The following values are all machine-learning estimates of the named functional's results, rather than calculations or measurements. Some random noise has been added.

The value we adopt for the surrogate r2SCAN segregation energy per dopant atom of substitutional Sb at the interface of ZrSi2 on Si(110) (remark: an idealized interface) is about -1.2 eV.
Entry for the Co_i defect at the Hf5Ge3/Ge(111) interface (remark: an idealized interface): surrogate r2SCAN segregation energy per dopant atom = -1.4 eV.
System: interstitial Cr in the interfacial region of MgPd/Si(111) (remark: an idealized interface); functional: surrogate r2SCAN; dopant segregation energy (best interface site relative to the semiconductor interior, negative if the interface is preferred): -1.5 eV.
The surrogate r2SCAN functional places the interface segregation energy for a single W interstitial located at the SiGe(110)/La boundary (remark: an idealized interface) at about -2.5 eV.
The entry for substitutional Be at the interface of CaSi (CrB type) on Ge(110) (remark: an idealized interface) records the surrogate r2SCAN segregation energy per dopant atom as -0.5 eV.
This section concerns NbB on Si(001) with the Se-on-Si substitution at the interface (remark: an idealized interface), whose interfacial segregation energy (energy at the preferred interface site, taking the semiconductor interior as zero) in surrogate r2SCAN is about -1.70 eV.
For the interface segregation energy (referenced to the dopant inside the semiconductor, negative if the best interface site attracts it) for the Pd interstitial at the interface between HfRu and Si(001) (remark: an idealized interface), the surrogate r2SCAN value is -1.4 eV.
As for V3Si (A15) on Si(110) with an interstitial N atom at the interface (remark: an idealized interface), the segregation energy (best interface site versus semiconductor bulk, negative values favour pile-up) with surrogate r2SCAN comes out at -1.4 eV.
The short answer is that the surrogate r2SCAN best-site segregation energy for the Nb_i defect where amorphous La0.8Si0.2O1.6 meets Si(001) (remark: an idealized interface; a learned potential made the glass) is about 0.12 eV.
